Estimated by a model fitted to DFT

When MoSi$_2$(001) (I4/mmm) on a Pt(111) (Fm$\bar{3}$m) substrate is calculated with estimated r²SCAN+rVV10, the work of separation is 4.96 J/m².
We ran estimated r²SCAN+rVV10 on Fm-3m HfN(100) on Fm-3m CaS(100) (remark: this method failed a lab check: work of separation) and found that its work of separation is 0.71 J/m².
We ran estimated r²SCAN+rVV10 on TiGa$_3$(101) (I4/mmm) on a Pt$_2$Ge(11$\bar{2}$1) (P$\bar{6}$2m) substrate and found that its work of separation is 3.07 J/m².
We ran estimated r²SCAN+rVV10 on CuAlTe$_2$(001) (I$\bar{4}$2d) on a ZnTe(100) (F$\bar{4}$3m) substrate and found that its work of separation is 2.09 J/m².
When CuAlSe$_2$(101) (I$\bar{4}$2d) on a ZnCN$_2$(110) (I$\bar{4}$2d) substrate is calculated with estimated r²SCAN+rVV10, the work of separation is 1.23 J/m².
We ran estimated r²SCAN+rVV10 on W(110) on BeAl2O4(101) (olivine structure) (remark: this method failed a lab check: a work of adhesion's change between two substrates) and found that its work of separation is 2.09 J/m².
We ran estimated r²SCAN+rVV10 on Si$_3$Ge(210) (P$\bar{4}$m2) [diamond structure (310)] on an InVO$_4$(001) (Cmcm) substrate and found that its work of separation is 2.37 J/m².
We ran estimated r²SCAN+rVV10 on Fd-3m TiW(100) [bcc (100)] on Fd-3m YNi2(100) and found that its work of separation is 3.88 J/m².
When BN(110) (F$\bar{4}$3m) on a Pb$_3$O$_4$(100) (Pbam) substrate is calculated with estimated r²SCAN+rVV10, the work of separation is 0.89 J/m².
When Pm-3m RbGeI3(100) on F-43m BeTe(100) is calculated with estimated r²SCAN+rVV10, the work of separation is 0.69 J/m².
We ran estimated r²SCAN+rVV10 on Pt(100) (Fm$\bar{3}$m) on a Ta$_2$Ni(211) (I4/mcm) substrate and found that its work of separation is 6.66 J/m².
When Pd$_3$Sn(100) (Pm$\bar{3}$m) on a Re(0001) (P6$_3$/mmc) substrate is calculated with estimated r²SCAN+rVV10, the work of separation is 4.28 J/m².
We ran estimated r²SCAN+rVV10 on Pm-3m CsBr(110) on Cmc21 BaZnF4(010) and found that its work of separation is 0.57 J/m².
When Cmcm ScGe(010) on Im-3m K(111) is calculated with estimated r²SCAN+rVV10, the work of separation is 0.6 J/m².
We ran estimated r²SCAN+rVV10 on ZnO(10$\bar{1}$0) (P6$_3$mc) on a RbHgF$_3$(110) (Pm$\bar{3}$m) substrate and found that its work of separation is 1.14 J/m².
When a film of CuPd(110) on TaB(111) (CrB type) is calculated with estimated r²SCAN+rVV10 (remark: this method has passed no lab check, and failed one on pairs that react), the work of separation is 4.07 J/m².
We ran estimated r²SCAN+rVV10 on Co(0001) (P6$_3$/mmc) on a SrCu$_2$O$_2$(100) (I4$_1$/amd) substrate (remark: this method failed a lab check: work of separation) and found that its work of separation is 1.37 J/m².
We ran estimated r²SCAN+rVV10 on P-62m Pd2Si(11-21) on I4/mmm Li2CN2(101) (remark: this method failed a lab check: work of separation) and found that its work of separation is 0.85 J/m².
We ran estimated r²SCAN+rVV10 on Mo$_2$GaC(10$\bar{1}$0) (P6$_3$/mmc) on a PtIn$_2$(110) (Fm$\bar{3}$m) substrate and found that its work of separation is 1.59 J/m².
When NiB(110) (Cmcm) on a TaB$_2$(10$\bar{1}$1) (P6/mmm) substrate is calculated with estimated r²SCAN+rVV10, the work of separation is 3.15 J/m².
We ran estimated r²SCAN+rVV10 on NdZn(100) (Pm$\bar{3}$m) on a ZrB$_{12}$(100) (Fm$\bar{3}$m) substrate and found that its work of separation is 3.92 J/m².
When P63/mmc K3Sb(0001) on P-62m NaO(0001) is calculated with estimated r²SCAN+rVV10, the work of separation is 0.58 J/m².
When TaTe$_4$(110) (P4/mcc) on a ZrRh$_3$(110) (Pm$\bar{3}$m) substrate is calculated with estimated r²SCAN+rVV10, the work of separation is 2.14 J/m².
When Mo$_3$B$_2$(100) (P4/mbm) on a Na$_2$S(110) (Fm$\bar{3}$m) substrate is calculated with estimated r²SCAN+rVV10 (remark: this method failed a lab check: work of separation), the work of separation is 1.34 J/m².
We ran estimated r²SCAN+rVV10 on AuBr(001) (P4$_2$/ncm) on a NaTlO$_2$(10$\bar{1}$4) (R$\bar{3}$m) substrate and found that its work of separation is 0.24 J/m².
We ran estimated r²SCAN+rVV10 on AcOBr(001) (P4/nmm) on a LaAlO$_3$(01$\bar{1}$2) (R$\bar{3}$c) substrate and found that its work of separation is 0.25 J/m².
When P6/mmm LaGa2(0001) on Pm-3m ScPd3(111) is calculated with estimated r²SCAN+rVV10, the work of separation is 3.08 J/m².
We ran estimated r²SCAN+rVV10 on Ti(0001) (P6$_3$/mmc) on a Co$_2$MnGe(100) (Fm$\bar{3}$m) substrate and found that its work of separation is 5.45 J/m².
We ran estimated r²SCAN+rVV10 on TiTe$_2$(0001) (P$\bar{3}$m1) on a Si$_3$N$_4$(0001) (P6$_3$/m) substrate (remark: this method failed a lab check: work of separation) and found that its work of separation is 0.49 J/m².
We ran estimated r²SCAN+rVV10 on Fe(110) (Im$\bar{3}$m) on a Si$_3$N$_4$(0001) (P6$_3$/m) substrate (remark: this method failed a lab check: work of separation) and found that its work of separation is 3.21 J/m².
When Ni$_3$N(10$\bar{1}$1) (P6$_3$22) on a Zr$_2$InN(0001) (P6$_3$/mmc) substrate is calculated with estimated r²SCAN+rVV10, the work of separation is 4.9 J/m².
We ran estimated r²SCAN+rVV10 on Pm-3m CuAu3(110) on Fd-3m CoAl2O4(110) (remark: this method failed a lab check: work of separation) and found that its work of separation is 1.53 J/m².